Estimates for ideal, clean interfaces

According to estimated r2SCAN+rVV10, B2 HoHg(100) covered by tetragonal Sn(110) has a work of separation of 2.42 J/m².
According to estimated r2SCAN+rVV10, P-62m Pd2Ge(10-10) on Fm-3m SnTe(110) (remark: this method failed a lab check: work of separation) has a work of separation of 1.49 J/m².
According to estimated r2SCAN+rVV10, orthorhombic GeAsSe(001) covered by SiO₂(001) (I4̄2d) has a work of separation of 0.14 J/m².
According to estimated r2SCAN+rVV10, Pnnm CuSe2(010) on Fm-3m LaSe(100) has a work of separation of 1.69 J/m².
At the estimated r2SCAN+rVV10 level, spinel MgSc₂S₄(110) covered by t-ZrO₂(001) shows a work of separation of 1.43 J/m².
According to estimated r2SCAN+rVV10, Pm-3m YPt3(110) on Pnma PtSi(101) has a work of separation of 3.58 J/m².
At the estimated r2SCAN+rVV10 level, Fm-3m NdTe(100) on Pa-3 PdSb2(100) shows a work of separation of 1.28 J/m².
According to estimated r2SCAN+rVV10, Fd-3m Ge(111) on Fm-3m LiCl(100) has a work of separation of 0.32 J/m².
At the estimated r2SCAN+rVV10 level, P4/nmm TaMoN(001) on P4132 Mo3Al2C(100) shows a work of separation of 2.8 J/m².
According to estimated r2SCAN+rVV10, Im-3m Cr(100) on Pnma Ru4Si3(001) has a work of separation of 4.1 J/m².
At the estimated r2SCAN+rVV10 level, orthorhombic perovskite NdScO₃(001) covered by face-centered cubic Pt(110) (remark: this method failed a lab check: work of separation) shows a work of separation of 2.27 J/m².
At the estimated r2SCAN+rVV10 level, tetragonal CdSnP₂(101) covered by cubic CdSe(110) shows a work of separation of 0.75 J/m².
According to estimated r2SCAN+rVV10, cubic PrN(100) covered by hexagonal Cd(0001) (remark: this method failed a lab check: work of separation) has a work of separation of 0.87 J/m².
According to estimated r2SCAN+rVV10, cubic GaAs(110) covered by cubic Ir(111) (remark: this method failed a lab check: work of separation) has a work of separation of 2.48 J/m².
According to estimated r2SCAN+rVV10, hexagonal AlN(101̄0) covered by trigonal Se(101̄0) has a work of separation of 0.75 J/m².
According to estimated r2SCAN+rVV10, Cu(001) on YPO4(100) (zircon structure) (remark: this method failed a lab check: a work of adhesion's change between two substrates) has a work of separation of 0.83 J/m².
At the estimated r2SCAN+rVV10 level, P63/mmc Mg(10-10) on P63/mmc Pt2Si3(0001) shows a work of separation of 2.32 J/m².
At the estimated r2SCAN+rVV10 level, orthorhombic RuAs₂(010) covered by cubic Cu₃Au(111) (remark: this method failed a lab check: work of separation) shows a work of separation of 2 J/m².
At the estimated r2SCAN+rVV10 level, tetragonal Bi₂OS₂(001) covered by β-Co(100) (remark: this method failed a lab check: work of separation) shows a work of separation of 2.2 J/m².
At the estimated r2SCAN+rVV10 level, P4/mmm NbRu(101) on P212121 KAs(001) (remark: this method failed a lab check: work of separation) shows a work of separation of 1.98 J/m².
At the estimated r2SCAN+rVV10 level, hexagonal Ti(0001) covered by orthorhombic BaPd(111) shows a work of separation of 2.51 J/m².
According to estimated r2SCAN+rVV10, α-B₆O(101̄1) covered by grossite CaAl₄O₇(100) has a work of separation of 2.01 J/m².
At the estimated r2SCAN+rVV10 level, rhombohedral InF₃(101̄4) covered by orthorhombic ZnSiN₂(010) shows a work of separation of 2.48 J/m².
According to estimated r2SCAN+rVV10, cubic MgAg(110) covered by CaF2-type NiSi₂(110) has a work of separation of 1.89 J/m².